Estimated by a model fitted to DFT

| Compound | Theory | Remark | Work of separation [J/m²] |
|---|---|---|---|
| I41/amd Zr9S2(001) on P63mc CdS(11-20) | surrogate r²SCAN+rVV10 | this method failed a lab check: work of separation | 2.77 |
| ruthenium diboride (001) on top of silicon(100) | surrogate r²SCAN+rVV10 | this method failed a lab check: work of separation | 3.22 |